a-Al0.73N0.27 (ρ = 2.279 g/cm³) | ML-r²SCAN+rVV10 (remark: a learned potential made the glass) | elastic modulus: 139 GPa
a-Se0.75Mg0.16As0.09 | ML-r²SCAN+rVV10 (remark: a learned potential made the glass) | elastic modulus: 18.8 GPa
a-Si0.68Al0.16B0.16Ox | ML-r²SCAN+rVV10 (remark: a learned potential made the glass) | elastic modulus: 62 GPa
Fe0.53Co0.43Cr0.04 metallic glass | ML-r2SCAN (remark: a learned potential made the glass; the modulus is about 15% above a fully relaxed glass's) | elastic modulus: 159 GPa
amorphous aluminum magnesium oxynitride (Al0.54Mg0.46O0.596N0.449) | ML-r²SCAN+rVV10 (remark: a learned potential made the glass) | elastic modulus: 157 GPa
a-Cu0.44Si0.31P0.25 | ML-r2SCAN (remark: a learned potential made the glass; the modulus is about 15% above a fully relaxed glass's) | elastic modulus: 85 GPa
Y0.67Hf0.33 metallic glass | ML-r2SCAN (remark: a learned potential made the glass; the modulus is about 15% above a fully relaxed glass's) | elastic modulus: 46.5 GPa
a-Ba0.44Sb0.34S0.22 | ML-r²SCAN+rVV10 (remark: a learned potential made the glass) | elastic modulus: 31.2 GPa
a-Al0.62Si0.36B0.02Ox | ML-r²SCAN+rVV10 (remark: a learned potential made the glass) | elastic modulus: 109 GPa
amorphous Ta45La42Bi8Pb5 oxide | ML-r²SCAN+rVV10 (remark: a learned potential made the glass) | elastic modulus: 78 GPa
a-Ge0.53Si0.27W0.2Ox | ML-r²SCAN+rVV10 (remark: a learned potential made the glass) | elastic modulus: 43.5 GPa
a-Ta0.74Al0.26Ox | ML-r²SCAN+rVV10 (remark: a learned potential made the glass) | elastic modulus: 95 GPa
amorphous Bi64Al36 oxynitride with 35% N | ML-r²SCAN+rVV10 (remark: a learned potential made the glass) | elastic modulus: 71 GPa
amorphous Si50B27Hf23 oxide | ML-r²SCAN+rVV10 (remark: a learned potential made the glass) | elastic modulus: 61 GPa
a-S0.79Se0.14Ge0.07 | ML-r²SCAN+rVV10 (remark: a learned potential made the glass) | elastic modulus: 10.6 GPa
amorphous Al52H48 at 1.643 g/cm³ | ML-r²SCAN+rVV10 (remark: a learned potential made the glass) | elastic modulus: 50.8 GPa
a-Ge0.79S0.12Te0.09 | ML-r²SCAN+rVV10 (remark: a learned potential made the glass) | elastic modulus: 62 GPa
a-Ta0.51Nb0.28La0.21Ox | ML-r²SCAN+rVV10 (remark: a learned potential made the glass) | elastic modulus: 79 GPa
Fe0.57Ti0.31Si0.12 metallic glass | ML-r2SCAN (remark: a learned potential made the glass; the modulus is about 15% above a fully relaxed glass's) | elastic modulus: 135 GPa
amorphous Y55Si45 oxide | ML-r²SCAN+rVV10 (remark: a learned potential made the glass) | elastic modulus: 97 GPa
amorphous Fe83P15Si2 | ML-r2SCAN (remark: a learned potential made the glass; the modulus is about 15% above a fully relaxed glass's) | elastic modulus: 147 GPa
a-Ni0.88N0.12 | ML-r2SCAN (remark: a learned potential made the glass; the modulus is about 15% above a fully relaxed glass's) | elastic modulus: 121 GPa
amorphous gallium aluminum boron oxynitride (Ga0.84Al0.11B0.05O1.245N0.17) | ML-r²SCAN+rVV10 (remark: a learned potential made the glass) | elastic modulus: 121 GPa
amorphous tin hafnium oxide (Hf/(Sn+Hf) = 0.17) | ML-r²SCAN+rVV10 (remark: a learned potential made the glass) | elastic modulus: 132 GPa